Rough figures, taken from calculations and perturbed at random

Formula	Space group	System	Functional	Remark	Result
monoclinic zirconia	-	Ca(Zr)–Al(Zr)	approximate HSE06	-	complex binding energy (Fermi level in the middle of the gap, positive if bound) -0.21 eV
α-quartz SiO2	P3221	C on Si's site next to Mg on Si's site	approximate HSE06	the host may rearrange around C_Si–Mg_Si(+1); C_Si–Mg_Si can rearrange into a lower defect; the host may rearrange around Mg_Si(+1); a lower state of Mg_Si(+1) may be missing	complex binding energy (C(Si)[0] + Mg(Si)[+] ⇌ (C(Si)–Mg(Si))[+], positive if bound) 0.98 eV